Estimates, from a fitted model

# ML-estimated bandgap [electron-volts]; ML-estimated highest Γ-point phonon frequency [THz]
Fe<sub>0.95</sub>Pb<sub>0.05</sub>I<sub>2</sub>: 4.38 6.42
Cs<sub>3</sub>Ga<sub>2</sub>I<sub>9</sub>: 2.40 5.96
MgZnGe<sub>2</sub>P<sub>4</sub> (I-4, No. 82): 2.05 12.1
GeSb2O7: 3.58 26.4
Ce3Ag0.92Cu0.08SiS7: 2.31 15.5
Li<sub>0.4</sub>Na<sub>0.6</sub>NiO<sub>2</sub>: 0.60 19.0
Sr<sub>3</sub>Ta<sub>2</sub>Se<sub>9</sub> (P2<sub>1</sub>/c, No. 14): 1.41 7.57
Zn<sub>0.96</sub>Hg<sub>0.04</sub>Se: 2.33 6.66